## Ba<sub>9</sub>Nb<sub>2</sub>OTeN<sub>10</sub> [P2<sub>1</sub>, no. 4]
ML-r²SCAN shifted to the HSE06 gap results
Abbe number: 9.5

## NaHg2YCl6 [R3]
ML-r²SCAN+rVV10 shifted to the HSE06 gap results
Abbe number: 18.6

## CdCaSr<sub>2</sub>F<sub>8</sub> [P-1, no. 2]
ML-r²SCAN shifted to the HSE06 gap results
Abbe number: 91

## PdNa<sub>2</sub>F<sub>4</sub> [I4/mmm, no. 139]
ML-r²SCAN shifted to the HSE06 gap results
Abbe number: 43.4

## C<sub>14</sub>Tl<sub>9</sub>ClOS [P2<sub>1</sub>, no. 4]
ML-r²SCAN+rVV10 shifted to the HSE06 gap results
Abbe number: 7.3

## LiAtCl<sub>2</sub> [R-3m, no. 166]
ML-r²SCAN+rVV10 shifted to the HSE06 gap results
Abbe number: 14.7

## K3Sc2BO6 [C2/m]
ML-r²SCAN shifted to the HSE06 gap results
Abbe number: 46.8

## WBi<sub>4</sub>Co<sub>3</sub>O<sub>8</sub>F<sub>7</sub> [Cm, no. 8]
ML-r²SCAN+U shifted to the HSE06 gap results
Abbe number: 21.5

## K3Na2CeO6 [C2/m]
ML-r²SCAN shifted to the HSE06 gap results
Abbe number: 16.8

## Ge<sub>5</sub>TiO<sub>12</sub> [C2/m, no. 12]
ML-r²SCAN+U+rVV10 shifted to the HSE06 gap results
Abbe number: 31.7

## Ni<sub>15</sub>ZnCaGeO<sub>28</sub> [Cm, no. 8]
ML-r²SCAN+U+rVV10 shifted to the HSE06 gap results
Abbe number: 7.7

## Fr<sub>2</sub>Ge<sub>6</sub>S<sub>3</sub>O<sub>22</sub> [Fd-3m, no. 227]
ML-r²SCAN+rVV10 shifted to the HSE06 gap results
Abbe number: 52.7